Neural-network predictions for real and hypothetical materials (not first-principles results):

1. Co7(TeO3)6Cl2 [R-3]: ML-HSE06 high-frequency dielectric constant 3.8
2. glassy Al$_{0.57}$La$_{0.23}$Si$_{0.2}$O$_{1.6}$: ML-r2SCAN (remark: a learned potential made the glass) energy of formation (E$_{form}$) -3.3 eV atom⁻¹
3. Zr$_3$Sc$_2$Nb$_{13}$Ag$_8$ [F$\bar{4}$3m]: ML-r2SCAN Drude plasma energy ħΩ_p 2.6 eV
4. KAc$_5$O$_6$(OH)$_4$·2H$_2$O [Aea2]: ML-r2SCAN+rVV10 shear modulus 31 GPa